Neural-network predictions.

[ML-r²SCAN+rVV10] Rb₂PbCeS₄ (#10), (10-1) facet: γ_surf = 0.4 J m-2
[ML-HSE06] FrLaO₂ (#166): high-frequency dielectric constant = 3.8
[ML-r2SCAN] Mg2TiAl4V4Au (P4/nmm): E_form = -0.3 eV atom⁻¹
[ML-r²SCAN+rVV10] Sc₃Se₄ (#139): E_form = -2.0 eV atom⁻¹